Neural-network predictions for possibly hypothetical materials (not simulated directly).

crystal, functional, remark, valence band discontinuity ΔEv (positive if higher in the first layer) [eV]
β-Ga₂O₃/β-Al₁.₂₅In₀.₅Ga₀.₂₅O₃ heterojunction on a (001) β-Al₀.₂₅In₀.₂₅Ga₁.₅O₃ substrate, an ML model of a dielectric-dependent hybrid with spin–orbit coupling, this method failed a lab check, 0.2
BiSc₀.₇₅Al₀.₂₅O₃/PbSnO₃ heterojunction on a (001) PbZr₀.₇₅Sn₀.₂₅O₃ substrate, an ML model of a dielectric-dependent hybrid with spin–orbit coupling, this method failed a lab check, 0.1
SrSn₀.₇₅Hf₀.₂₅O₃/Pb₀.₅Ca₀.₅SnO₃ heterojunction on a (001) KNbO₃ substrate, an ML model of a dielectric-dependent hybrid with spin–orbit coupling, this method failed a lab check, -1.4
NaSbO3/CaGeO3 on KTaO3(001), an ML model of a dielectric-dependent hybrid with spin–orbit coupling, this method failed a lab check, -0.5
SrSn₀.₂₅Hf₀.₇₅O₃/KNbO₃ heterojunction on a (001) SrHfO₃ substrate, an ML model of a dielectric-dependent hybrid with spin–orbit coupling, this method failed a lab check, -0.8
β-Ga₁.₇₅In₀.₂₅O₃/β-Ga₁.₂₅Al₀.₇₅O₃ heterojunction on a (010) β-Al₁.₂₅In₀.₂₅Ga₀.₅O₃ substrate, an ML model of a dielectric-dependent hybrid with spin–orbit coupling, this method failed a lab check, 0.0
BiAl0.75Ga0.25O3/AgNbO3 on LaAlO3(001), an ML model of a dielectric-dependent hybrid with spin–orbit coupling, this method failed a lab check, -0.1
SrZr0.5Ti0.5O3/BaZr0.5Sn0.5O3 on La0.5Y0.5ScO3(001), an ML model of a dielectric-dependent hybrid with spin–orbit coupling, this method failed a lab check, 0.4
LaScO₃/Pb₀.₅Ba₀.₅ZrO₃ heterojunction on a (001) Y₀.₅Bi₀.₅ScO₃ substrate, an ML model of a dielectric-dependent hybrid with spin–orbit coupling, this method failed a lab check, -0.6
Ca₀.₅Ba₀.₅HfO₃/KSb₀.₇₅Ta₀.₂₅O₃ heterojunction on a (001) SrTiO₃ substrate, an ML model of a dielectric-dependent hybrid with spin–orbit coupling, this method failed a lab check, 0.4
β-AlGaO3/β-In0.25Ga1.75O3 on β-Al0.75In0.5Ga0.75O3(−201), an ML model of a dielectric-dependent hybrid with spin–orbit coupling, this method failed a lab check, -0.2
β-Ga₀.₅Al₁.₅O₃/β-Ga₀.₇₅Al₁.₂₅O₃ heterojunction on a (010) β-Ga₂O₃ substrate, an ML model of a dielectric-dependent hybrid with spin–orbit coupling, this method failed a lab check, -0.1
BiSc₀.₅Al₀.₅O₃/Bi₀.₅Y₀.₅ScO₃ heterojunction on a (001) SrTiO₃ substrate, an ML model of a dielectric-dependent hybrid with spin–orbit coupling, this method failed a lab check, -0.3
PbHfO₃/YIn₀.₅Sc₀.₅O₃ heterojunction on a (001) LaScO₃ substrate, an ML model of a dielectric-dependent hybrid with spin–orbit coupling, this method failed a lab check, 0.8
β-Ga₁.₅Al₀.₅O₃/β-Ga₁.₅In₀.₅O₃ heterojunction on a (010) β-Al₀.₂₅In₀.₂₅Ga₁.₅O₃ substrate, an ML model of a dielectric-dependent hybrid with spin–orbit coupling, this method failed a lab check, 0.0
SrZr0.5Sn0.5O3/LaAl0.25Sc0.75O3 on GdScO3(001), an ML model of a dielectric-dependent hybrid with spin–orbit coupling, this method failed a lab check, -0.7